ML estimates (not simulated directly).

Q: What does ML-r2SCAN with HSE06 band edges give for a H interstitial in orthorhombic Mo3O12Sc2 (in the growth environment that most promotes this defect) (remark: further charges may be stable)?
A: The ΔEf(q = 0) with the Fermi energy at the VBM is 1.7 eV.